Machine-learned estimates follow: all values approximate what the named method would give, and none is a calculation or measurement. Some random noise has been added.

Turning to C on Ge's site next to Co on Si's site in zinc-blende SiGe (F-43m, an ordered alloy), the ML-estimated HSE06 association energy (energy cost of separating the pair) for neutral defects amounts to about 0.0 eV.
Checked the ML-estimated HSE06 binding energy (positive if they attract) (between neutral defects) for the Cr$_{\mathrm{i}}$-Mo$_{\mathrm{i}}$ associate in diamond-cubic germanium (Fd$\bar{3}$m, #227) and got 1.6 eV.
Our ML-estimated r2SCAN estimate of the segregation energy (minimum dopant energy over interface sites minus its energy within the semiconductor) for TiAl2 (relaxed from COD 1528043) on Si(111) with copper at an interstitial site at the interface (remark: an idealized interface) is about -1.4 eV.
Based on ML-estimated r2SCAN, the relaxed separation energy per unit area for Pt(001) bonded to C54-structured TiSi2(001) with 1.4e15 boron atoms per square centimetre in between (remark: not checked against measurements) is estimated at 2.1 J/m2.
The binding energy (positive if they attract) (between neutral defects) for the Br–Br complex (Br_{F}–Br_{F}) in CaF₂ (Fm3̄m, cubic), according to ML-estimated HSE06, is -0.84 eV.
Note on a substitutional gallium atom at an interface site in the YPt2/Ge(001) stack (remark: an idealized interface): dopant segregation energy (positive if the dopant prefers the semiconductor interior to every interface site) with ML-estimated r2SCAN is about -0.4 eV.
Using ML-estimated HSE06, we find that the association energy (energy released on pairing) for neutral defects for a nearest-neighbor H_N–S_N pair in h-BN is 6.1 eV.
Density functional theory with ML-estimated HSE06 puts the binding energy (positive if they attract) (between neutral defects) for Cr on the Ge site complexed with vanadium on the Si site in zinc-blende SiGe (ordered alloy structure) at 2.8 eV.
The predicted minimum segregation energy (interface minus semiconductor interior, at the most favourable site) for phosphorus substituting for Ge at the interface of V3Si (A15) on Ge(110) (remark: an idealized interface), using ML-estimated r2SCAN, is -2.02 eV.
Next is the boron-on-Si substitution at the interface of Si(001) with an overlayer of a-Sn0.6Zn0.4O1.6 (remark: an idealized interface; a learned potential made the glass), where ML-estimated r2SCAN puts the bulk-to-interface transfer energy (dopant energy at the best interface site minus that in the semiconductor) at -0.5 eV.
Checked the ML-estimated HSE06 neutral-interstitial binding energy for an interstitial carbon atom attached to a vacancy whose nearest neighbours include three Be in Ge (germanium) and got 4.12 eV.
The ML-estimated HSE06 number for the E_b (neutral defects, energy cost of separating the pair) of interstitial Fe next to interstitial Mn in zinc-blende Si0.5Ge0.5 (chemically ordered alloy) is about 1.21 eV.
For the Ir(001)/IrO2(101) boundary decorated with 8.8 carbon atoms per square nanometre (remark: not checked against measurements), ML-estimated r2SCAN gives the interfacial work of separation (both surfaces relaxed, impurity retained by the one that binds it more strongly) as 2.1 J/m2.
The segregation energy per dopant atom that ML-estimated r2SCAN assigns to one hafnium atom in an interstitial position at the plane of contact between LaZn4 and Si(001) (remark: an idealized interface) is -1.7 eV.
We report the ML-estimated HSE06 binding energy E_b (neutral pair from neutral constituents, positive if bound) for an Y dopant on a Ge site paired with a Sn dopant on a Ge site in zinc-blende Si0.5Ge0.5 (F-43m, alloy with ordered site occupancy) as 0.0 eV.
